Values estimated by a neural network.

When v_K^0 in In4Ni3K (R-3m, rhombohedral) (K-rich) is calculated with ML-r²SCAN, the defect formation energy is 0.9 eV.